Within ML-r²SCAN, the Ti<sub>3</sub>Ru–a-SiO<sub>2</sub> interface (remark: a learned potential made the glass; this method failed a lab check) is found to have an effective work function of 3.75 eV.

Within ML-r²SCAN, BeSr on amorphous Al2O3 with 4.5 O/nm² between them (remark: a learned potential made the glass; this method failed a lab check) is found to have an effective work function of 3.12 eV.